These calculated values have been blurred a little, so none is exact

According to approximate HSE06, the Vac_Ge-P_Ge associate in zinc-blende SiGe (ordered alloy phase) (remark: P_Ge–v_Ge(0) can rearrange into a lower defect; P_Ge–v_Ge(-1) can rearrange into a lower defect; the host may rearrange around P_Ge–v_Ge(-1); P_Ge–v_Ge can rearrange into a lower defect) has an ε(0/1−) − Ev of 0.31 eV.
According to approximate HSE06, the Y_Al-N_O associate in α-Al2O3 has an ε(1+/0) − Ev of 1.92 eV.
At the approximate HSE06 level, As on B's site next to a vacancy of B in cubic BAs (F-43m) shows an ε(0/1−) − Ev of 0.83 eV.
At the approximate HSE06 level, the H_i-Si_Zn associate in wurtzite ZnO (P6_3mc) shows an ε(3+/1+) − Ev of 2.77 eV.
At the approximate HSE06 level, the Ga_Zr-Ga_Zr associate in monoclinic ZrO2 shows an ε(0/2−) − Ev of 1.75 eV.
At the approximate HSE06 level, the N_i-Sn_Si associate in diamond cubic Si (Fd-3m) shows an ε(0/1−) − Ev of 1.14 eV.
According to approximate HSE06, the N_O-Al_Si associate in zircon-type ZrSiO4 has an ε(1−/2−) − Ev of 2.21 eV.
According to approximate HSE06, N on O's site next to Si on Sc's site in cubic Sc2O3 (Ia-3) has an ε(4+/3+) − Ev of 1.4 eV.
According to approximate HSE06, S on N's site next to a vacancy of B in BN (F-43m) has an ε(1−/2−) − Ev of 3.49 eV.
At the approximate HSE06 level, the Li_i-N_O associate in monoclinic Ga2O3 shows an ε(1+/0) − Ev of 1.8 eV.
At the approximate HSE06 level, the Vac_O-F_O associate in C-type Y2O3 (remark: at or just beyond a band edge in HSE06) shows an ε(2−/3−) − Ev of 5.63 eV.
At the approximate HSE06 level, Si on La's site next to Zr on La's site in hexagonal La2O3 (P-3m1) (remark: the host may rearrange around Si_La–Zr_La(0)) shows an ε(2+/0) − Ev of 4.63 eV.
According to approximate HSE06, Ge_Al in wurtzite AlN (P6_3mc) has an ε(1+/1−) − Ev of 5.14 eV.
At the approximate HSE06 level, the N_P-N_P associate in cubic GaP (remark: at or just beyond a band edge in HSE06) shows an ε(1−/2−) − Ev of 3.15 eV.
According to approximate HSE06, the H_i-Al_Zr associate in HfZrO4 (hafnium zirconium oxide) (Pc) (ordered alloy phase) has an ε(0/2−) − Ev of 4.54 eV.
At the approximate HSE06 level, the Vac_O-Y_Hf associate in o-HfO2 (Pca2_1) shows an ε(0/1−) − Ev of 4.72 eV.